Estimates, from a fitted model

Columns: ML-estimated compression modulus [GPa]; ML-estimated volume per atom [Å³]; ML-estimated Debye temperature [K]
ZnHO2, 54 10.33 360
SrZnGe, 52 24.7 290
FeZnReCo, 218 12.61 340
Li6.1PS4.2Cl0.9O1.05, 35.7 16.74 380
PdNiBi, 111 17.10 200
Cu0.01Au0.99, 174 16.90 160
Mo0.82W0.18S2, 54 17.68 300
LaCo0.7Fe0.3O3, 152 11.60 420
CaNbO3, 166 12.11 550
Ir0.9Ru0.1, 338 14.08 410
CrGaS3, 44.2 20.1 310
Dy1.89Sm0.11O3, 149 15.10 390
Zr3SiC2, 174 14.82 600
Sm2Ge2S7, 49.0 23.3 270
SiH3N, 9.3 12.10 310
Rh4N, 264 12.34 370
FeSb, 84 17.70 320
BaAl9Ni2, 80 18.22 430
MnPOs, 200 13.07 370
NaGaS2O6, 39.1 12.87 380
Co(ClO3)3, 21.7 14.29 270
LuZnO3, 163 12.34 400
Ce2N, 69 22.2 250
Na4(OH)3F, 22.4 11.99 350
NdCo10F2, 143 12.51 360
Au0.19Pd0.81Te2, 63 24.5 210
SbS, 26.8 25.5 200
GdAl4Sb12, 51 27.0 230
LaCu0.873Pd0.097Sb2, 73 24.9 230
Ge0.5Sn0.5Se, 37.4 24.9 200
YbNiGe3, 93 17.76 280
Sr2CaCd2Bi2O8, 76 15.76 300